{"formula": "LaSb3O9", "sg": "Pc", "xc": "ML-HSE", "estimated bandgap [eV]": 3.29}
{"formula": "Na2PdC2", "sg": "P-3m1", "xc": "ML-HSE", "static dielectric constant κ": 10.7}
{"formula": "HgGa4As4S", "sg": "Cm", "case": "(010) slab", "xc": "ML-r²SCAN+rVV10", "ionization energy [eV]": 5.38}
{"formula": "a-Ge22As37Te41", "xc": "ML-r²SCAN+D3", "remark": "a learned potential made the glass", "estimated E_gap (excl. tail states) [eV]": 1.05}
{"formula": "Y2NiAs", "sg": "P21/m", "case": "(010) slab", "xc": "ML-r²SCAN+rVV10", "surface energy γ [J m⁻²]": 1.21}
{"formula": "UH4C8O6", "sg": "P-1", "xc": "ML-r²SCAN", "ion-clamped dielectric constant": 3.22}
{"formula": "Al6In2GaN9", "sg": "P21", "case": "(13-1) slab, from the bulk band edges", "xc": "ML-r²SCAN", "ionization energy [eV]": 5.94}
{"formula": "Dy3Hf9ReC3O19", "sg": "P-1", "case": "(001) surface, from the bulk band edges", "xc": "ML-HSE", "remark": "4f levels left out", "ionization energy [eV]": 4.77}
{"formula": "LaSc7Mn3Rh6", "sg": "I4/m", "xc": "ML-r²SCAN", "bulk modulus B_0 [GPa]": 101}
{"formula": "Cu(111) on Si-ended La2SiO5(010) (X1 oxyorthosilicate structure)", "xc": "ML-r²SCAN+rVV10 with HSE06 band edges", "barrier height Φ_Bn [eV]": 2.31}
{"formula": "Cs3CrF6", "sg": "P21/c", "case": "Sb at the F position", "xc": "ML-HSE", "remark": "further charges may be stable", "(+1/0) thermodynamic transition level above the valence band edge [eV]": 2.44}
{"formula": "Ba solute in Pt at 650 K", "xc": "ML-r²SCAN", "grain-boundary segregation free energy ΔG_seg [eV]": -1.95}
{"formula": "Mo (110) in contact with TiSi (210)", "xc": "ML-r²SCAN+rVV10", "remark": "this method failed a lab check", "work of separation W_sep [J m⁻²]": 4.18}
{"formula": "Cu2Sb4Te8WS5", "sg": "P21", "xc": "ML-r²SCAN+D4", "ΔH_f [eV atom⁻¹]": -0.16}
{"formula": "Mn (elemental manganese)", "sg": "Im-3m", "case": "iridium dissolved at low concentration", "xc": "ML-r²SCAN", "solution enthalpy referenced to the pure solute element [eV]": -0.97}
{"formula": "Pd (001) in contact with GaN (10−10)", "xc": "ML-r²SCAN+rVV10 with HSE06 band edges", "barrier height Φ_Bn [eV]": 1.79}